ML estimates for materials that may not exist (not first-principles results)

Within an ML model of a dielectric-dependent hybrid + spin-orbit coupling, PbHfO3/BaHfxTi1−xO3 (x = 0.75) on a (001) SrTiO3 substrate (remark: this method failed a lab check) is found to have a hole barrier from the first layer into the second of 1.1 eV.
Within an ML model of a dielectric-dependent hybrid + spin-orbit coupling, SrSnO3/BaxSr1−xTiO3 (x = 0.5) on a (001) KTa0.75Nb0.25O3 substrate (remark: this method failed a lab check) is found to have a hole barrier from the first layer into the second of -1.0 eV.
Within an ML model of a dielectric-dependent hybrid + spin-orbit coupling, LaAlxSc1−xO3 (x = 0.75)/BaxSr1−xTiO3 (x = 0.5) on a (001) Sr0.5Ca0.5Zr0.75Ti0.25O3 substrate (remark: this method failed a lab check) is found to have a hole barrier from the first layer into the second of -0.3 eV.
β-(AlxGa1−x)2O3 (x = 0.125)/β-Ga2O3 on a (010) β-AlGaO3 substrate was studied in an ML model of a dielectric-dependent hybrid + spin-orbit coupling (remark: this method failed a lab check), where its hole barrier from the first layer into the second equals 0.0 eV.
Within an ML model of a dielectric-dependent hybrid + spin-orbit coupling, β-Ga2O3/β-AlGaO3 on a (010) β-Al0.25In0.25Ga1.5O3 substrate (remark: this method failed a lab check) is found to have a hole barrier from the first layer into the second of 0.0 eV.
SrxPb1−xSnO3 (x = 0.5)/SrHfxSn1−xO3 (x = 0.75) on a (001) Ba0.5Sr0.5Hf0.75Ti0.25O3 substrate was studied in an ML model of a dielectric-dependent hybrid + spin-orbit coupling (remark: this method failed a lab check), where its hole barrier from the first layer into the second equals 1.0 eV.
Within an ML model of a dielectric-dependent hybrid + spin-orbit coupling, SrxPb1−xZrO3 (x = 0.5)/K0.5Na0.5Nb0.5Sb0.5O3 on a (001) KNbO3 substrate (remark: this method failed a lab check) is found to have a hole barrier from the first layer into the second of 1.3 eV.
β-AlGaO3/β-(AlxGa1−x)2O3 (x = 0.375) on a (010) β-Al0.25Ga1.75O3 substrate was studied in an ML model of a dielectric-dependent hybrid + spin-orbit coupling (remark: this method failed a lab check), where its hole barrier from the first layer into the second equals 0.0 eV.
Within an ML model of a dielectric-dependent hybrid + spin-orbit coupling, BaxPb1−xSnO3 (x = 0.5)/KxNa1−xSbO3 (x = 0.5) on a (001) NdScO3 substrate (remark: this method failed a lab check) is found to have a hole barrier from the first layer into the second of 0.5 eV.
Within an ML model of a dielectric-dependent hybrid + spin-orbit coupling, KxNa1−xSbO3 (x = 0.5)/BaSnO3 on a (001) SrTiO3 substrate (remark: this method failed a lab check) is found to have a hole barrier from the first layer into the second of -0.1 eV.
Within an ML model of a dielectric-dependent hybrid + spin-orbit coupling, Ba0.5Sr0.5Hf0.5Ti0.5O3/CaTiO3 on a (001) KTaO3 substrate (remark: this method failed a lab check) is found to have a hole barrier from the first layer into the second of -0.3 eV.
PbTiO3/PbSnxTi1−xO3 (x = 0.5) on a (001) PrScO3 substrate was studied in an ML model of a dielectric-dependent hybrid + spin-orbit coupling (remark: this method failed a lab check), where its hole barrier from the first layer into the second equals 0.3 eV.
BaxSr1−xTiO3 (x = 0.5)/KNbxSb1−xO3 (x = 0.5) on a (001) SrTiO3 substrate was studied in an ML model of a dielectric-dependent hybrid + spin-orbit coupling (remark: this method failed a lab check), where its hole barrier from the first layer into the second equals 0.8 eV.
β-AlGaO3/β-Al0.75In0.25GaO3 on β-Al0.5In0.5GaO3(010) was studied in an ML model of a dielectric-dependent hybrid + spin-orbit coupling (remark: this method failed a lab check), where its hole barrier from the first layer into the second equals 0.0 eV.
Within an ML model of a dielectric-dependent hybrid + spin-orbit coupling, β-LuScO3/β-Al1.25Ga0.75O3 on β-AlIn0.25Ga0.75O3(001) (remark: this method failed a lab check) is found to have a hole barrier from the first layer into the second of 0.7 eV.
SrHfxTi1−xO3 (x = 0.75)/BaxSr1−xTiO3 (x = 0.5) on a (001) NaTa0.75Sb0.25O3 substrate was studied in an ML model of a dielectric-dependent hybrid + spin-orbit coupling (remark: this method failed a lab check), where its hole barrier from the first layer into the second equals -0.6 eV.
Within an ML model of a dielectric-dependent hybrid + spin-orbit coupling, β-Al0.5In0.25Ga1.25O3/β-Al1.25In0.25Ga0.5O3 on a (001) β-Al0.75Ga1.25O3 substrate (remark: this method failed a lab check) is found to have a hole barrier from the first layer into the second of 0.3 eV.
Within an ML model of a dielectric-dependent hybrid + spin-orbit coupling, KTa0.5Nb0.5O3/PbTiO3 on SrZrO3(001) (remark: this method failed a lab check) is found to have a hole barrier from the first layer into the second of -0.8 eV.
Within an ML model of a dielectric-dependent hybrid + spin-orbit coupling, NaSbO3/LaAlO3 on a (001) LSAT substrate (remark: this method failed a lab check) is found to have a hole barrier from the first layer into the second of -0.8 eV.
β-(InxGa1−x)2O3 (x = 0.25)/β-AlGaO3 on a (001) β-Al0.5Ga1.5O3 substrate was studied in an ML model of a dielectric-dependent hybrid + spin-orbit coupling (remark: this method failed a lab check), where its hole barrier from the first layer into the second equals 0.3 eV.
Within an ML model of a dielectric-dependent hybrid + spin-orbit coupling, SrxPb1−xSnO3 (x = 0.5)/SrxCa1−xZrO3 (x = 0.5) on a (001) GdLuO3 substrate (remark: this method failed a lab check) is found to have a hole barrier from the first layer into the second of 0.9 eV.
Within an ML model of a dielectric-dependent hybrid + spin-orbit coupling, β-(InxGa1−x)2O3 (x = 0.25)/β-Al0.5In0.25Ga1.25O3 on a (−201) β-AlGaO3 substrate (remark: this method failed a lab check) is found to have a hole barrier from the first layer into the second of 0.2 eV.
CaxPb1−xHfO3 (x = 0.5)/BaxSr1−xTiO3 (x = 0.5) on a (001) SrTiO3 substrate was studied in an ML model of a dielectric-dependent hybrid + spin-orbit coupling (remark: this method failed a lab check), where its hole barrier from the first layer into the second equals 0.9 eV.